entry: RbFeAs₂H₂O₆ (#122) | ML-estimated lattice constant c | 8.10 Å
The ML-estimated lattice constant c of SrP3Si (space group P4/nmm) is 13.5 angstroms.
Room-temperature ML-estimated cell parameter c of Pb₄Bi₂O (#139): 13.14 angstroms